Estimates for ideal, clean interfaces

Crystal & Method & Interface separation energy [J/m^2] \\
\hline
hexagonal NbN(10-10)/cubic ScAs(100) interface & estimated r²SCAN+rVV10 & 0.9 \\